Approximate values from a learned model for real and hypothetical materials (not first-principles results).

Calculations on Tc<sub>3</sub>Sr<sub>2</sub>BaO<sub>9</sub> (I4/mmm) with ML-HSE yield a magnetic moment per atom of 0.000 Bohr magnetons per atom.

Calculations on CaSi10GeC3 (P-6c2) with ML-r2SCAN+rVV10 yield a magnetic moment per atom of 0.000 Bohr magnetons per atom.